Estimated by a model fitted to DFT

wurtzite AlN (P63mc), B on Al's site next to Se on N's site; ML-predicted HSE06; binding energy (positive if they attract) (B_Al(0) + Se_N(0) → B_Al–Se_N(0)) 1.35 eV